HfB2(10-11) on top of GeS(100); ML-r2SCAN+rVV10 with HSE06 band edges (remark: this method failed a lab check); n-type SBH: 0.67 eV